the Sr₀.₅Pb₀.₅Ti₀.₇₅Ge₀.₂₅O₃/LaAlO₃ interface, coherently strained to (001)-oriented KTaO₃ was studied in an ML model of a dielectric-dependent hybrid with spin–orbit coupling (remark: this method failed a lab check), where its conduction band offset ΔEc (positive if lower in Sr₀.₅Pb₀.₅Ti₀.₇₅Ge₀.₂₅O₃) equals 1.63 eV.
Within an ML model of a dielectric-dependent hybrid with spin–orbit coupling, the β-AlIn₀.₂₅Ga₀.₇₅O₃/β-Ga₂O₃ interface, coherently strained to (001)-oriented β-Al₁.₅In₀.₅O₃ (remark: this method failed a lab check) is found to have a conduction band offset ΔEc (positive if lower in β-AlIn₀.₂₅Ga₀.₇₅O₃) of -0.53 eV.
the PbTiO₃/BiGaO₃ interface, coherently strained to (001)-oriented LSAT was studied in an ML model of a dielectric-dependent hybrid with spin–orbit coupling (remark: this method failed a lab check), where its conduction band offset ΔEc (positive if lower in PbTiO₃) equals 0.71 eV.
the LaInO₃/SrHfO₃ interface, coherently strained to (001)-oriented YLuO₃ was studied in an ML model of a dielectric-dependent hybrid with spin–orbit coupling (remark: this method failed a lab check), where its conduction band offset ΔEc (positive if lower in LaInO₃) equals 0.83 eV.
the β-AlGaO₃/β-AlIn₀.₂₅Ga₀.₇₅O₃ interface, coherently strained to (2̄01)-oriented β-Ga₂O₃ was studied in an ML model of a dielectric-dependent hybrid with spin–orbit coupling (remark: this method failed a lab check), where its conduction band offset ΔEc (positive if lower in β-AlGaO₃) equals -0.18 eV.
Within an ML model of a dielectric-dependent hybrid with spin–orbit coupling, the Ba₀.₅Pb₀.₅TiO₃/K₀.₅Na₀.₅Ta₀.₇₅Nb₀.₂₅O₃ interface, coherently strained to (001)-oriented SrHfO₃ (remark: this method failed a lab check) is found to have a conduction band offset ΔEc (positive if lower in Ba₀.₅Pb₀.₅TiO₃) of 0.15 eV.
Ca0.5Pb0.5HfO3/K0.5Na0.5TaO3 on SrZr0.25Hf0.75O3(001) was studied in an ML model of a dielectric-dependent hybrid with spin–orbit coupling (remark: this method failed a lab check), where its conduction band offset ΔEc (positive if lower in Ca₀.₅Pb₀.₅HfO₃) equals -1.61 eV.
Within an ML model of a dielectric-dependent hybrid with spin–orbit coupling, the β-Al₁.₅In₀.₂₅Ga₀.₂₅O₃/β-Al₀.₂₅In₀.₂₅Ga₁.₅O₃ interface, coherently strained to (2̄01)-oriented β-Al₀.₂₅In₀.₂₅Ga₁.₅O₃ (remark: this method failed a lab check) is found to have a conduction band offset ΔEc (positive if lower in β-Al₁.₅In₀.₂₅Ga₀.₂₅O₃) of -0.85 eV.
Within an ML model of a dielectric-dependent hybrid with spin–orbit coupling, the β-(Al₀.₃₇₅Ga₀.₆₂₅)₂O₃/β-AlGaO₃ interface, coherently strained to (010)-oriented β-Ga₂S₃ (remark: this method failed a lab check) is found to have a conduction band offset ΔEc (positive if lower in β-Al₀.₇₅Ga₁.₂₅O₃) of 0.30 eV.
LaAl0.25In0.75O3/AgNbO3 on KNbO3(001) was studied in an ML model of a dielectric-dependent hybrid with spin–orbit coupling (remark: this method failed a lab check), where its conduction band offset ΔEc (positive if lower in LaAl₀.₂₅In₀.₇₅O₃) equals -2.53 eV.
Within an ML model of a dielectric-dependent hybrid with spin–orbit coupling, K0.5Na0.5NbO3/BaTi0.5Ge0.5O3 on KNbO3(001) (remark: this method failed a lab check) is found to have a conduction band offset ΔEc (positive if lower in K₀.₅Na₀.₅NbO₃) of 1.37 eV.
Within an ML model of a dielectric-dependent hybrid with spin–orbit coupling, LaAl0.25Sc0.75O3/La0.5Bi0.5Al0.25Sc0.75O3 on BaTiO3(001) (remark: this method failed a lab check) is found to have a conduction band offset ΔEc (positive if lower in LaAl₀.₂₅Sc₀.₇₅O₃) of -1.68 eV.
Within an ML model of a dielectric-dependent hybrid with spin–orbit coupling, the β-(Al₀.₆₂₅Ga₀.₃₇₅)₂O₃/β-(Al₀.₃₇₅Ga₀.₆₂₅)₂O₃ interface, coherently strained to (2̄01)-oriented β-AlIn₀.₂₅Ga₀.₇₅O₃ (remark: this method failed a lab check) is found to have a conduction band offset ΔEc (positive if lower in β-Al₁.₂₅Ga₀.₇₅O₃) of -0.45 eV.
Within an ML model of a dielectric-dependent hybrid with spin–orbit coupling, the LaAl₀.₅Lu₀.₅O₃/PbZrO₃ interface, coherently strained to (001)-oriented SrTiO₃ (remark: this method failed a lab check) is found to have a conduction band offset ΔEc (positive if lower in LaAl₀.₅Lu₀.₅O₃) of -2.79 eV.
the β-AlGaO₃/β-Al₀.₇₅In₀.₅Ga₀.₇₅O₃ interface, coherently strained to (2̄01)-oriented β-AlGaO₃ was studied in an ML model of a dielectric-dependent hybrid with spin–orbit coupling (remark: this method failed a lab check), where its conduction band offset ΔEc (positive if lower in β-AlGaO₃) equals -0.80 eV.
Within an ML model of a dielectric-dependent hybrid with spin–orbit coupling, Y0.5Bi0.5InO3/PbSnO3 on YInO3(001) (remark: this method failed a lab check) is found to have a conduction band offset ΔEc (positive if lower in Y₀.₅Bi₀.₅InO₃) of -1.25 eV.
β-Ga2O3/β-AlIn0.25Ga0.75O3 on β-AlIn0.5Ga0.5O3(001) was studied in an ML model of a dielectric-dependent hybrid with spin–orbit coupling (remark: this method failed a lab check), where its conduction band offset ΔEc (positive if lower in β-Ga₂O₃) equals 0.53 eV.
Within an ML model of a dielectric-dependent hybrid with spin–orbit coupling, β-Al0.25In0.5Ga1.25O3/β-In0.5Ga1.5O3 on β-Ga2O3(010) (remark: this method failed a lab check) is found to have a conduction band offset ΔEc (positive if lower in β-Al₀.₂₅In₀.₅Ga₁.₂₅O₃) of -0.20 eV.
Within an ML model of a dielectric-dependent hybrid with spin–orbit coupling, the β-(In₀.₂₅Ga₀.₇₅)₂O₃/β-Al₀.₂₅In₀.₂₅Ga₁.₅O₃ interface, coherently strained to (2̄01)-oriented β-Ga₂O₃ (remark: this method failed a lab check) is found to have a conduction band offset ΔEc (positive if lower in β-In₀.₅Ga₁.₅O₃) of 0.27 eV.
the BaTiO₃/Ba₀.₅Ca₀.₅HfO₃ interface, coherently strained to (001)-oriented Ba₀.₅Pb₀.₅TiO₃ was studied in an ML model of a dielectric-dependent hybrid with spin–orbit coupling (remark: this method failed a lab check), where its conduction band offset ΔEc (positive if lower in BaTiO₃) equals 2.07 eV.
the β-(In₀.₁₂₅Ga₀.₈₇₅)₂O₃/β-AlGaO₃ interface, coherently strained to (001)-oriented β-In₀.₅Ga₁.₅O₃ was studied in an ML model of a dielectric-dependent hybrid with spin–orbit coupling (remark: this method failed a lab check), where its conduction band offset ΔEc (positive if lower in β-In₀.₂₅Ga₁.₇₅O₃) equals 0.89 eV.
Within an ML model of a dielectric-dependent hybrid with spin–orbit coupling, β-Al1.5In0.5O3/β-In0.5Ga1.5O3 on β-Al0.25In0.25Ga1.5O3(010) (remark: this method failed a lab check) is found to have a conduction band offset ΔEc (positive if lower in β-Al₁.₅In₀.₅O₃) of -1.27 eV.
Within an ML model of a dielectric-dependent hybrid with spin–orbit coupling, the CaSnO₃/Ba₀.₅Pb₀.₅HfO₃ interface, coherently strained to (001)-oriented BaSnO₃ (remark: this method failed a lab check) is found to have a conduction band offset ΔEc (positive if lower in CaSnO₃) of 1.18 eV.
Within an ML model of a dielectric-dependent hybrid with spin–orbit coupling, the β-Al₀.₅In₀.₅GaO₃/β-Al₀.₅In₀.₂₅Ga₁.₂₅O₃ interface, coherently strained to (010)-oriented β-Al₀.₇₅Ga₁.₂₅O₃ (remark: this method failed a lab check) is found to have a conduction band offset ΔEc (positive if lower in β-Al₀.₅In₀.₅GaO₃) of 0.39 eV.